Rough figures, taken from calculations and perturbed at random.

Going by approximate r2SCAN meta-GGA, the segregation energy E_seg from the In0.5Al0.5P interior for Se_P at the In0.5Al0.5P/In0.5Ga0.5P(001) interface (1.55×10¹⁴ per cm²) should be -0.1 eV.
Here the segregation energy E_seg from the AlN interior for a substitutional Mn impurity (Al or Ga site) at the AlN/GaN(0001) interface (2.85×10¹⁴ per cm²) (remark: a nearly equal site gives another shift) is given by approximate HSE06 hybrid DFT as about 0.0 eV.
Result for GaAs on Ge(001) with Bi incorporated on Ge sites at the interface (1.55×10¹⁴ per cm²), approximate HSE06 hybrid DFT level, solute segregation energy ΔE_seg referenced to a bulk-like site in Ge: about -0.1 eV.
If approximate r2SCAN meta-GGA is used for Pb substituting for Ge or Si at the Si0.75Ge0.25/Si(110) heterointerface (1.19×10¹⁴ per cm²) (remark: the alloy is an ordered stand-in), the resulting segregation energy E_seg from the Si0.75Ge0.25 interior is about 0.01 eV.
With approximate r2SCAN meta-GGA, the segregation energy E_seg from the GaAs interior for Cu in an interfacial interstitial site of the GaAs/Ge(110) heterostructure (1.46×10¹⁴ per cm²) (remark: another sort of site lies lower) is about -0.2 eV.
Within approximate r2SCAN meta-GGA, the segregation energy E_seg from the In0.25Ga0.75N interior for a substitutional Cd impurity (Ga or In site) at the In0.25Ga0.75N/GaN(0001) interface (2.85×10¹⁴ per cm²) (remark: a nearly equal site gives another shift) comes to about 0.01 eV.
In this work, the solute segregation energy ΔE_seg referenced to a bulk-like site in Si for In in place of Ge or Si at the interface of Si0.5Ge0.5 on Si(110) (0.6×10¹⁴ per cm²) (remark: the alloy is an ordered stand-in) at the approximate r2SCAN meta-GGA level is about -0.26 eV.
Property: segregation energy E_seg from the In0.5Al0.5As interior; system: the In0.5Al0.5As/InP(001) heterojunction with an interfacial Cu interstitial (1.43×10¹⁴ per cm²); approximate HSE06 hybrid DFT value: 0.00 eV.
Within approximate r2SCAN meta-GGA, the solute segregation energy ΔE_seg referenced to a bulk-like site in Si for F as an interstitial at the interface of Si0.5Ge0.5 on Si(111) (0.65×10¹⁴ per cm²) (remark: the alloy is an ordered stand-in) comes to -0.02 eV.
For a substitutional Sc impurity (Al or Ga site) at the Al0.25Ga0.75N/GaN(0001) interface (2.85×10¹⁴ per cm²), the segregation energy E_seg from the Al0.25Ga0.75N interior at the approximate r2SCAN meta-GGA level of theory is 0.0 eV.
Using approximate r2SCAN meta-GGA, we find that the solute segregation energy ΔE_seg referenced to a bulk-like site in Ge for Be in place of Ge at the interface of GaAs on Ge(110) (1.46×10¹⁴ per cm²) is about -0.18 eV.
